Neural-network predictions for materials that may not exist (not simulated directly):

We ran ML-r²SCAN+rVV10 on MgSi₂Se₅ (space group P1) and found that its hole eff. mass is 1.58 m_e.